Machine-learning estimates, not calculations

Q: What does ML-r2SCAN+rVV10 give for Ag (100)/Sc5Ge3 (10-10)?
A: The work of separation is 2.3 J/m².

Q: What does ML-r2SCAN+rVV10 give for HoRh (100)/TaSi2 (10-10)?
A: The work of separation is 4.63 J/m².